Estimates, from a fitted model

Table. ML-estimated band gap [electronvolts].
In2B0.92La0.08P3O12 is 5.3
F0.12H1.88 is 12.6
NaGaSn3S8 is 2.3
Bi5S2Cl3O4 is 2.0
Yb1.25Lu0.75S3 is 2.2
LiSe is 1.5
Sr2LiReO6 is 2.5
Cd0.8Ca0.2O is 2.7
RbDy0.92Er0.08ZnTe3 is 1.7
RbEr2PS7 is 2.9
As1.2Sb2.8Se3S3 (Pnma, No. 62) is 1.4
Al(SbO3)3 is 3.9
Al2AsH4F13 is 7.4
In0.8Ga0.4As0.6Sb0.2 is 0.38
ZrS1.68Se0.32 (P-3m1) is 1.6
Cd2P3I0.9Cl0.1 is 1.8